Estimates from a network trained on simulations.

Formula & Space group & Case & Theory & Remark & Result \\
\hline
Cd$_{7}$Hg$_{2}$In$_{3}$Li$_{2}$NaS$_{15}$ & #8 & - & ML-r2SCAN & - & estimated band gap 1.31 eV \\
CsHgVCl6 & C2 & - & ML-r2SCAN+U+rVV10 & - & estimated band gap 1.53 eV \\
ordered CdTe$_{0.2}$Se$_{0.8}$ & #82 & - & ML-r2SCAN+rVV10 & - & bulk modulus 51.4 GPa \\
AlSb$_{0.5625}$As$_{0.4375}$/In$_{0.5}$Al$_{0.5}$As$_{0.0625}$Sb$_{0.9375}$ interface on InP(001) & - & - & ML-HSE06 with spin–orbit coupling & this method failed a lab check & hole barrier from the first layer into the second -0.74 eV \\
Ag2CdSiS4 & Pc & - & ML-r2SCAN & - & electronic permittivity by r2SCAN 5.74 \\
non-crystalline SbTeS (atomic ratio Sb:Te:S = 20:26:54) & - & - & ML-r2SCAN+rVV10 & a learned potential made the glass & Young's modulus 18.9 GPa \\
Au in Al at 500 K & - & - & ML-r2SCAN & - & free energy of segregation to grain boundaries -0.45 eV \\
Y6Sc12SnAu & P4/mmm & - & ML-r2SCAN & - & estimated band gap 0.00 eV \\
NdAl3Br12 & P3121 & - & ML-r2SCAN+rVV10 & - & mean electron effective mass 14.3 m_e \\
SrCoNbO5 & C2/c & Nb migration by the vacancy mechanism, charge: 3, path: the easiest & ML-HSE06 on a learned potential's paths & - & migration barrier 2.24 eV \\
Al$_{18}$Cr$_{2}$Mg$_{3}$ & #227 & - & ML-r2SCAN & - & formation energy -0.08 eV/atom \\
double-layer LuI$_{3}$ & - & - & ML-r2SCAN+rVV10 & this method failed a lab check & work of separation 0.185 J/m² \\
Ag$_{2}$PbS$_{3}$ & #14 & point defect Vac$_{Ag}$, in the growth limit that most favours this defect & ML-r2SCAN with HSE06 band edges & further charges may be stable & formation energy with Fermi level in mid gap 0.29 eV \\
non-crystalline Si$_{33.2}$Sr$_{3.3}$O$_{51.5}$N$_{12.1}$ & - & - & ML-r2SCAN & a learned potential made the glass & estimated gap with tail states 3.67 eV \\
O$_{8}$RaV$_{2}$Zr(0001) surface & #164 & from the bulk band edges & ML-HSE06 & - & ionization energy 6.55 eV \\
Ga$_{2}$Ir$_{2}$ScY & #164 & - & ML-r2SCAN & - & plasma frequency 4.96 eV \\
ordered Mg$_{0.25}$Cd$_{0.75}$S & #121 & - & ML-r2SCAN & - & electronic permittivity by r2SCAN 4.96 \\
N$_{2}$ScZr(001) surface & #123 & - & ML-r2SCAN+rVV10 & - & work function 1.96 eV \\
amorphous SiO$_{2}$/HfO$_{2}$ interface modified by an oxide layer of 75 at.% Lu and 25 at.% Mg on a cation basis & - & - & ML-r2SCAN & a learned potential made the glass; this method failed a lab check; the HfO2 is largely crystalline & threshold shift -0.264 V \\
monoclinic TbTiO₃F & P2₁/c, monoclinic & - & ML-HSE06 & 4f levels left out & estimated band gap 5.03 eV \\
Ta2Si on SiGe(001) & - & - & ML-r2SCAN & - & interface energy 1.46 J/m² \\
Ag$_{2}$SiTe$_{3}$ & #14 & point defect Te$_{Si}$ & ML-r2SCAN with HSE06 band edges & further charges may be stable & transition level above valence band (0/-1) 0.75 eV \\
Ti (0001)–single-layer InSe interface & - & - & ML-r2SCAN+rVV10 with HSE06 band edges & this method failed a lab check & electron barrier 0.99 eV \\
C$_{6}$Hf$_{2}$N$_{12}$Na$_{3}$Pb & #81 & - & ML-r2SCAN & - & formation energy -0.46 eV/atom \\